Surrogate-model predictions

The B_Zr-Li_i pair in HfZrO4 (space group Pc) (an ordered alloy) was studied in surrogate HSE06, where its association energy for B_Zr(-1) + Li_i(-1) → B_Zr–Li_i(-2) equals 1.73 eV.
The H_i defect adjacent to interstitial C in bixbyite In2O3 was studied in ML-predicted HSE06, where its pair binding energy (C_i(+4) + H_i(+1) → C_i–H_i(+5)) equals -1.04 eV.
The Cl_C-S_C pair in 3C-SiC was studied in ML-HSE06, where its binding energy (positive if they attract) (Cl_C(+1) + S_C(+2) + e⁻ → Cl_C–S_C(+2)) equals -0.28 eV.
Hf on Mg's site next to Zr on Mg's site in MgO (space group Fm-3m) was studied in ML-HSE06, where its binding energy (positive if they attract) (Fermi level at the valence band's top) equals -1.71 eV.
Cd_Ga bound to a nearest-neighbour Ga vacancy in charge state -4 in Ga2O3 (space group C2/m) (β-phase) was studied in ML-HSE06, where its hopping barrier for long-range diffusion equals 2.09 eV.
Vacancy-assisted Ca on N sites (with V_N) in rock-salt TiN was studied in ML-r2SCAN, where its kinetic barrier to long-range diffusion equals 3.67 eV.
Within ML-estimated HSE06, a complex of F in place of one Se atom and Y at a Zn site in cubic ZnSe is found to have a binding energy (positive if they attract) (F_Se(+1) + Y_Zn(+1) → F_Se–Y_Zn(+2)) of 0.04 eV.
Vanadium (V, which isn't a vacancy) on Si's site next to a vacancy of Si in zinc-blende SiGe (space group F-43m) (an ordered alloy) was studied in ML-predicted HSE06 hybrid DFT, where its pair binding energy (positive means attraction) for vanadium_Si⁻ + Va_Si²⁻ → (vanadium_Si-Va_Si)³⁻ equals 0.15 eV.
Within surrogate HSE06, the V_Ti-V_Ti complex in rutile (TiO2) is found to have a pair binding energy for a Fermi level at mid-gap of -0.81 eV.
Within ML-estimated HSE06, an extra Li atom between lattice sites next to a single F interstitial in wurtzite ZnO (space group P63mc) (remark: shallow levels aren't counted) is found to have a +1/0 transition level relative to the CBM (downward) of 2.38 eV.
A Se atom occupying a W site beside Be in place of one W atom in 2H-WSe2 (space group P63/mmc) was studied in ML-predicted HSE06 (remark: shallow levels aren't counted), where its distance of the -3/-4 level below the conduction band equals 0.09 eV.
Within estimated HSE06, a nearest-neighbor pair of substitutional Sc on the B sublattice and substitutional Mo on the B sublattice in h-BN is found to have a binding energy, neutral complex from neutral partners of 0.7 eV.
Within ML-predicted HSE06, P on O's site next to Si on O's site in cubic Y2O3 is found to have a binding energy when E_F lies at the conduction band's bottom of 0.01 eV.
Within ML-HSE06, one Li atom in an interstitial position next to As at a site normally held by Si in diamond cubic Si (remark: shallow levels aren't counted) is found to have a transition level below conduction band (+2/0) of 0.25 eV.
Within surrogate r2SCAN, vacancy-assisted Ba on C sites (with V_C) carrying total charge 0 in diamond is found to have a migration barrier of 9.58 eV.
Within ML-HSE06, a complex of a Sc_Hf substitution and Ta in place of one Hf atom in monoclinic HfO2 (space group P21/c) (remark: shallow levels aren't counted) is found to have a E(0/-1) − E_VBM of 4.79 eV.